{"compound": "(101̄1)-oriented Ti₅Ge₂C₃ surface", "space_group": "R3̄m", "method": "ML-r²SCAN", "WF [eV]": 3.89}
{"compound": "(101̄0)-oriented ZrBi surface", "space_group": "P6₃/mmc", "method": "ML-r2SCAN+rVV10", "WF [eV]": 4.29}
{"compound": "(213̄0)-oriented Zr₅Al₃N surface", "space_group": "P6₃/mcm", "method": "ML-r²SCAN", "WF [eV]": 4.46}
{"compound": "(1̄12)-oriented Fe₄Rh₅Al₁₀ surface", "space_group": "P1̄", "method": "ML-r²SCAN", "WF [eV]": 4.67}
{"compound": "(112̄0)-oriented La₆Hf₇Sb₂O₁₀ surface", "space_group": "P3m1", "method": "ML-r²SCAN", "WF [eV]": 2.95}
{"compound": "(101)-oriented YZnGa₂ surface", "space_group": "P4/mmm", "method": "ML-r²SCAN", "WF [eV]": 3.88}
{"compound": "(113)-oriented Mg₂HfPd₉ surface", "space_group": "P4/mmm", "method": "ML-r²SCAN", "WF [eV]": 4.52}
{"compound": "(100)-oriented La₁₁Co₄In₉ surface", "space_group": "Cmmm", "method": "ML-r²SCAN", "WF [eV]": 2.86}